Predictions of a model fitted to DFT (not calculations).

Formula; Symmetry; System; Theory; Remark; Result
RbBaYSe3 (rubidium barium yttrium selenide); C2/m, monoclinic; Se monovacancy; ML-HSE06 hybrid DFT; further charges may be stable; ε(0/+) − Ev 2.57 eV
ZrCu4Si3 (zirconium copper silicide); P4mm, tetragonal; -; ML-r2SCAN meta-GGA; -; formation energy -0.28 eV per atom
Sn0.51Zn0.26W0.18Ga0.05O1.89 glass; -; -; ML-r²SCAN with HSE06's shift; "a learned potential made the glass; this method failed a lab check"; predicted Tauc optical gap 3.30 eV
InSnO2F; P4mm; -; ML-r²SCAN+rVV10; -; formation energy -1.91 eV per atom
Sr2Y9InGa10Ir2; P-3m1, trigonal; -; ML-r2SCAN meta-GGA; -; plasma energy ħω_p 2.20 eV
MnTiN2 (manganese titanium nitride); Ima2, orthorhombic; -; ML-r2SCAN meta-GGA; -; average linear thermal expansion coefficient at 300 K 5.4 ppm/K
Rb4MgO3 (rubidium magnesium oxide); P-1, triclinic; -; ML-r2SCAN meta-GGA; -; B0 29.9 GPa
Ce2Y2UO10; R-3m; -; ML-r2SCAN meta-GGA; -; formation energy -3.74 eV per atom
BaAsSe2F; P4/nmm, tetragonal; -; ML-r²SCAN+rVV10; -; mh* 0.199 m₀
Ba3Sc4O9 (barium scandium oxide); P6_3/m, hexagonal; -; ML-r²SCAN and r²SCAN+rVV10; -; static k value 20.1
Cr(110) on Sr-ended SrHfO3(101) (orthorhombic perovskite structure); -; -; ML-r²SCAN+rVV10 with HSE06 band edges; -; n-SBH 1.87 eV
Ni3Ge2O7; R3m; at 300 K; ML-r2SCAN meta-GGA; -; isotopically pure κph 20.5 W/m·K
Ba6In2Fe4O15; P2/c; -; ML-r²SCAN+U and HSE06; -; electronic contribution to the dielectric constant 4.01
YGaO3 (yttrium gallium oxide); Pnma, orthorhombic; substitutional N on the O site; ML-r²SCAN with HSE06 band edges; further charges may be stable; ε(-/0) − Ev 2.34 eV
Sc4N3 (scandium nitride); R-3m, rhombohedral; (01-15) slab; ML-r2SCAN meta-GGA; -; electron work function 2.76 eV
Cu2MgGeTe4; Pc, monoclinic; -; ML-HSE06 with spin-orbit coupling; -; predicted energy band gap 0.83 eV
R3m InSe(0001) on a Fm-3m BaTe(100) substrate; -; -; ML-r²SCAN+rVV10; this method failed a lab check; work of interfacial separation 0.26 J m-2
TeSe; Pnma, orthorhombic; -; ML-r²SCAN+rVV10; -; isotopically pure average lattice thermal conductivity at 300 K (r2SCAN, BTE) 1.52 W/m·K
amorphous Si67La33 oxynitride with 32% N; -; -; ML-r2SCAN meta-GGA; a learned potential made the glass; predicted band gap including tail states 3.32 eV
P63/mmc InGaO3(11-20) on P4/nmm WO3(001); -; -; ML-r²SCAN+rVV10; this method failed a lab check; work of interfacial separation 0.54 J m-2
S0.49Sb0.22Ag0.15Se0.14 glass; -; -; ML-r²SCAN+rVV10; a learned potential made the glass; E-modulus 25.4 GPa
Rb4HoRu2O8 (rubidium holmium ruthenium oxide); P2_1, monoclinic; Rb self-interstitial, Δμ at the growth limit of lowest defect ΔHf; ML-r²SCAN with HSE06 band edges; further charges may be stable; energy of defect formation with the Fermi level at the gap centre 1.37 eV
lanthanum magnesium oxynitride glass (La0.56Mg0.44O1.012N0.179); -; -; ML-r²SCAN+rVV10; a learned potential made the glass; formation energy per atom (E_form) -2.93 eV per atom
silicon aluminum boron oxynitride glass (Si0.64Al0.25B0.11O1.007N0.542); -; -; ML-r²SCAN with HSE06's shift; "a learned potential made the glass; this method failed a lab check"; predicted Tauc optical gap 5.45 eV